Estimated by a model fitted to DFT

ML-HSE06 run on baddeleyite-type HfO2, nearest-neighbor pair of magnesium on the hafnium site and an As_O substitution (remark: shallow levels aren't counted) finished: (+3/+1) level measured from the valence band maximum = 2.35 eV
ML-predicted HSE06 run on monoclinic ZrO2, complex of Be on the Zr site and Nb replacing a Zr atom (remark: shallow levels aren't counted) finished: ε(+1/-1) referenced to the valence band edge = 1.23 eV
ML-HSE06 run on 4H-SiC [P63mc], nearest-neighbour configuration of one Al atom in place of a host Si atom and substitutional Cl on the C site (remark: shallow levels aren't counted) finished: +2/+1 level relative to the VBM = 2.24 eV